Estimated by a model fitted to DFT

La on the Hf sublattice adjacent to Cu at an interstitial site in HfO2 (Pca21) was studied in estimated HSE06 (remark: shallow levels aren't counted), where its +1/0 transition level relative to the CBM (downward) equals 3.63 eV. Interstitial C in the -2 charge state in CdTe (zinc-blende) was studied in surrogate r2SCAN, where its diffusion barrier equals 0.87 eV. Fe on Hf's site next to a vacancy of O in HfSiO4 (I41/amd) was studied in ML-HSE06 (remark: shallow levels aren't counted), where its (-3/-4) level measured from the valence band maximum equals 6.94 eV. The 1NN complex of the C_i defect with a single Si atom replacing C in diamond (C) was studied in ML-HSE06, where its binding energy (positive if they attract) (between neutral defects) equals 1.21 eV. Hf occupying one Al site and Y on the Al sublattice on neighbouring sites in α-Al2O3 was studied in estimated HSE06 (remark: shallow levels aren't counted), where its thermodynamic -1/-2 level above the valence band equals 7.95 eV. Within surrogate HSE06, Ca substituting for Mo next to the Si_Mo substitutional defect in bulk 2H-MoS2 is found to have a complex binding energy for total charge -1 of 1.06 eV. The 1NN complex of a single Sb atom replacing C with substitutional Mg on the Si site in 4H-SiC (P63mc) was studied in ML-estimated HSE06, where its binding energy for Mg_Si(0) + Sb_C(+1) → Mg_Si–Sb_C(+1) equals 1.81 eV. Within ML-HSE06, Hf substituting for Mg as a nearest neighbour of the Ge_Mg substitutional defect in rock-salt MgO is found to have an energy released by the reaction Ge_Mg(+2) + Hf_Mg(+2) → Ge_Mg–Hf_Mg(+4) of -1.56 eV.